# Machine-learning estimates for possibly hypothetical materials

We ran an ML model of a dielectric-dependent hybrid + spin-orbit coupling on a SrTiO3/PbZr0.25Sn0.75O3 heterostructure, coherently strained to (001)-oriented PbSnO3 (remark: this method failed a lab check) and found that its electron barrier from the first layer into the second is 0.58 eV.